Predictions of a model fitted to DFT for possibly hypothetical materials.

When SrBe2As2 (Pnma) is calculated with ML-DD-RSH-CAM with spin-orbit coupling, the predicted band gap Eg is 1.14 eV.